Surrogate-model predictions for known or invented materials (not first-principles results):

Q: What does ML-r2SCAN with HSE06 band edges give for H at an interstitial site in GaVO4 (gallium vanadate) in Cmcm (remark: further charges may be stable)?
A: The transition level above valence band (+1/0) is 3.14 eV.

Task: estimate the ML-r2SCAN with HSE06's shift result for amorphous gallium-silicon-tellurium-selenium (7 at.% Ga, 18 at.% Si, 57 at.% Te and 18 at.% Se) (remark: a learned potential made the glass; this method failed a lab check).
Answer: estimated Tauc gap 0.93 eV

Q: What does ML-r2SCAN+rVV10 give for amorphous Al87Mg13 oxynitride with 19% N (remark: a learned potential made the glass)?
A: The formation energy is -2.80 eV/atom.

Q: What does an ML model of the study of a defect (r2SCAN, against HSE06's band edges) give for a H substitutional on S in Cu2ZnIn2S5 in Cm (remark: further charges may be stable)?
A: The defect's formation energy in mid-gap, under the growth that favours it is 1.43 eV.